{"compound": "tetragonal CuAu(001) on a zircon GdVO₄(110) substrate", "method": "ML-r²SCAN+rVV10", "remark": "this method failed a lab check", "interfacial work of separation [J/m2]": 1.2}
{"compound": "ZnTe₀.₅₆₂₅Se₀.₄₃₇₅/ZnTe heterojunction grown on Hg₀.₀₆₂₅Cd₀.₉₃₇₅Se(110)", "method": "ML-HSE06 + spin-orbit coupling", "remark": "this method failed a lab check", "conduction-band edge of ZnTe above that of ZnSe₀.₄₃₇₅Te₀.₅₆₂₅ [eV]": 0.7}